Surrogate-model predictions

With surrogate HSE06, we obtain for the La–Sn complex (La_{Hf}–Sn_{Hf}) in ferroelectric orthorhombic hafnium oxide (remark: shallow levels aren't counted) an E(0/-1) - E_VBM of 0.84 eV.
With estimated HSE06, we obtain for the Hf–Sn complex (Hf_{C}–Sn_{C}) in 3C-silicon carbide [F-43m] (remark: shallow levels aren't counted) an E(+2/+1) - E_VBM of 1 eV.